Surrogate-model predictions:

We ran ML-DFT (r2SCAN) on the (112) face of Ga2AuIn7 in #115 and found that its workfunction is 4.05 eV. We ran ML-DFT (r2SCAN) on crystalline Mo3Ti on amorphous HfO2 with 2 O/nm² between them (remark: a learned potential made the glass) and found that its unrelaxed work of adhesion is 3.00 J/m².